1. Ce3O (Cmmm, orthorhombic): ML-r2SCAN plasma energy in r2SCAN 3.6 eV
2. ZnFe4Y5 (P4/mmm, tetragonal): ML-r2SCAN plasma frequency 3.0 eV
3. ordered Hf0.5Ti0.5Cr2 (F-43m, cubic): ML-r2SCAN plasma frequency 3.9 eV
4. Mn4ZrHfYSi3 (F222, orthorhombic): ML-r2SCAN plasma frequency 1.7 eV
5. Ac5Ta2Al10Si3Ag5 (I4mm): ML-r2SCAN plasma frequency 2.6 eV
6. Al4Pd2RuFe (P4/mmm, tetragonal): ML-r2SCAN plasma frequency 3.9 eV
7. Zn6Mo5In (Pmm2, orthorhombic): ML-r2SCAN plasma frequency 3.4 eV
8. Cu3TeS4 (Pmn21, orthorhombic): ML-r2SCAN plasma frequency 2.0 eV
9. Zr2Ti4Al2Co (Cmcm): ML-r2SCAN plasma frequency 2.2 eV
10. Ru2Pd3Sr (P6/mmm, hexagonal): ML-r2SCAN plasma frequency 4.3 eV
11. PtSc3Si3 (Pnma, orthorhombic): ML-r2SCAN plasma frequency 2.2 eV
12. YDySr2S4 (P2/m, monoclinic): ML-r2SCAN+rVV10 plasma frequency 4.4 eV
13. LaRh (Pnma, orthorhombic): ML-r2SCAN plasma frequency 2.5 eV
14. Rh4BaH (P213, cubic): ML-r2SCAN plasma frequency 3.1 eV
15. Ni8Mg3Er (R3m, rhombohedral): ML-r2SCAN plasma frequency 3.5 eV
16. Bi2InSc6Te3 (C2/m, monoclinic): ML-r2SCAN+rVV10 plasma frequency 2.8 eV
17. CoFe3Li4As4 (C2, monoclinic): ML-r2SCAN plasma frequency 0.8 eV
18. Sr3Ca4Nb2Sb3Pd2 (P2/m, monoclinic): ML-r2SCAN+rVV10 plasma frequency 1.6 eV
19. CaPtSn2 (Cmcm): ML-r2SCAN plasma frequency 4.4 eV
20. Ni2Co4Ge5 (Fmm2, orthorhombic): ML-r2SCAN plasma frequency 2.8 eV
21. In2CdAg (P4/mmm, tetragonal): ML-r2SCAN plasma frequency 8.9 eV
22. K2P7Ge (P-4m2, tetragonal): ML-r2SCAN, from the Fermi surface mean plasma frequency 2.7 eV
23. Y3PtAg2 (P4/mmm): ML-r2SCAN plasma frequency 5.0 eV
24. Ga2Au2AgNiY3 (I4mm, tetragonal): ML-r2SCAN plasma frequency 3.8 eV